Surrogate-model predictions

When the (Li_i–Ti_Ga) defect complex in monoclinic Ga2O3 is calculated with ML-predicted DFT-HSE06 (remark: shallow levels aren't counted), the (2+/+) level relative to the valence band maximum is 3.11 eV.
We ran estimated DFT-HSE06 on P on Hf's site next to W on Hf's site in monoclinic HfO2 (P21/c) (remark: shallow levels aren't counted) and found that its (3+/2+) level relative to the valence band maximum is 2.87 eV.
When the (O_i–Fe_i) defect complex in hexagonal La2O3 is calculated with ML-estimated DFT-HSE06 (remark: shallow levels aren't counted), the (3+/2+) level relative to the valence band maximum is 1.53 eV.
We ran ML-predicted DFT-HSE06 on the (Re_B–In_B) defect complex in h-BN (remark: shallow levels aren't counted) and found that its (2+/+) level relative to the valence band maximum is 1.91 eV.
We ran ML-estimated DFT-HSE06 on the (Be_i–C_O) defect complex in bixbyite In2O3 (remark: shallow levels aren't counted) and found that its (8+/6+) level relative to the valence band maximum is 0.98 eV.
We ran estimated DFT-HSE06 on the (C_i–N_O) defect complex in quartz (SiO2) (#154) (remark: shallow levels aren't counted) and found that its (-/3-) level relative to the valence band maximum is 6.99 eV.
When the (Co_i–Ge_Al) defect complex in α-Al2O3 is calculated with ML-DFT-HSE06 (remark: shallow levels aren't counted), the (2-/3-) level relative to the valence band maximum is 7.93 eV.
We ran ML-predicted DFT-HSE06 on the (Ni_i–Ta_Si) defect complex in zircon-type HfSiO4 (remark: shallow levels aren't counted) and found that its (2+/+) level relative to the valence band maximum is 2.89 eV.